amorphous 30.7Ta2O5–58.8SiO2–10.5SrO (mol%) by ML-r2SCAN (remark: a learned potential made the glass) -> formation energy -2.99 eV/atom
a-Si0.4Y0.37Al0.13Ti0.1O0.949N0.534 by ML-r2SCAN (remark: a learned potential made the glass) -> formation energy -2.60 eV/atom
amorphous Si58Al42 oxide by ML-r2SCAN (remark: a learned potential made the glass) -> formation energy -2.97 eV/atom
a-Si0.89Mg0.07Ti0.04O0.985N0.63 by ML-r2SCAN (remark: a learned potential made the glass) -> formation energy -2.11 eV/atom
a-Si19Ge11S70 by ML-r²SCAN+D3 (remark: a learned potential made the glass) -> formation energy -0.45 eV/atom
a-Si0.68Ti0.32O1.15N0.567 by ML-r2SCAN (remark: a learned potential made the glass) -> formation energy -2.25 eV/atom
amorphous Si65Sr25Al10 oxide by ML-r2SCAN (remark: a learned potential made the glass) -> formation energy -3.06 eV/atom
a-Sb27Se64Te9 by ML-r²SCAN+D3 (remark: a learned potential made the glass) -> formation energy -0.08 eV/atom